## strontium fluorochloride (SrClF) in P4/nmm, No. 129, substitutional O on the F site (O_F), growth conditions giving the lowest defect formation energy
ML-r²SCAN with HSE06 band edges results
remark: further charges may be stable
formation energy ΔEf with the Fermi level at the center of the bandgap: 0.2 eV

## Ag2 Be1 S3 Si1 Te1 in Cm, No. 8
ML-r²SCAN+rVV10 results
shear modulus G: 22 GPa

## B6 Os1 Yb2 in Pbam, No. 55
ML-r2SCAN results
Drude plasma frequency: 1.4 eV

## SrSnO3/YLu0.5Sc0.5O3 interface (substrate: NdScO3(001))
an ML model of a dielectric-dependent hybrid+SOC results
remark: this method failed a lab check
barrier height for electrons going from SrSnO3 to YSc0.5Lu0.5O3: 3.3 eV

## B12 Ce1 Li1 Si6 Sr3 in P-4m2, No. 115
ML-r2SCAN results
predicted E_gap: 0.0 eV

## K2UO4 in I4/mmm, O migration by the interstitial mechanism, path: the easiest
ML-r²SCAN on a learned potential's paths results
migration barrier: 1.4 eV

## Au1 Ca1 Fe1 La1 O6 in P1, No. 1
ML-HSE06 results
predicted E_gap: 1.0 eV

## HfC on AlAs(110)
ML-r2SCAN results
interfacial energy: 1.1 J m⁻²

## cubic PbTe(110) deposited on monoclinic HfS3(001)
ML-r²SCAN+rVV10 results
remark: this method failed a lab check
work of separation: 0.3 J m⁻²

## Ba1 Ca1 O8 S2 in P-1, No. 2
ML-r2SCAN results
CBM effective mass: 0.6 m_e

## Au7 Ba16 Cu2 Pt2 Sc1 in Pmm2, No. 25, neutral Au vacancy (V_Au), under gold-rich conditions
ML-r2SCAN results
energy of formation: 1.3 eV

## niobium pyrophosphate (NbP2O7) in P21, No. 4, (101) slab
ML-r2SCAN results
surface energy: 0.8 J m⁻²

## Pnma CaSc2O4(100) on F-43m BeS(110), fit 2
ML-r²SCAN+rVV10 results
remark: this method failed a lab check
work of separation: 0.8 J m⁻²

## a-P19.2Al8.5Si3.8O68.5
ML-r²SCAN+rVV10 results
remark: a learned potential made the glass
E: 59 GPa

## Na0.5K0.5TaO3/KNb0.25Ta0.75O3 interface (substrate: SrZrO3(001))
an ML model of a dielectric-dependent hybrid+SOC results
remark: this method failed a lab check
barrier height for electrons going from K0.5Na0.5TaO3 to KTa0.75Nb0.25O3: -0.3 eV

## Ti in Co at 500 K
ML-r2SCAN results
Gibbs free energy of grain boundary segregation: -0.4 eV

## Al4 Cu3 P1 S6 in R3, No. 146
ML-r2SCAN results
shear modulus G: 40 GPa

## Hf2O(PO4)2 in C2/m, (001) surface, from the bulk band edges
ML-HSE06 results
VBM depth below vacuum: 7.5 eV

## Mo8 Nb7 Sc2 W6 in C2/m, No. 12, (001) slab
ML-r2SCAN results
meta-GGA (r2SCAN) adsorption energy for *H: -0.9 eV

## In1 Ir1 Sm1 in P-62m, No. 189, (11-21) slab
ML-r2SCAN results
WF: 3.7 eV

## InSe monolayer/Rh(111) interface
ML-r²SCAN+rVV10 with HSE06 band edges results
remark: this method failed a lab check
ΦBn: 0.5 eV

## Ir3Si in contact with ZrO2, with 2 O/nm² at the interface
ML-r2SCAN results
remark: a learned potential made the glass
unrelaxed W_sep: 2.4 J m⁻²

## Mg4NiCu3 in P4/mmm
ML-r2SCAN results
ΔEf: -0.1 eV/atom

## TiAl(101) on LiCl(110) (rock salt structure)
ML-r²SCAN+rVV10 with HSE06 band edges results
ΦBn: 3.0 eV